{"formula": "amorphous La58Ga27Si15 oxide", "xc": "ML-r2SCAN with HSE06's shift", "remark": "a learned potential made the glass; this method failed a lab check", "predicted E_Tauc [eV]": 5.2}
{"formula": "amorphous ZrO2-TiO2-MgO (molar ratio 55:24:21)", "xc": "ML-r2SCAN with HSE06's shift", "remark": "a learned potential made the glass; this method failed a lab check", "predicted E_Tauc [eV]": 4.5}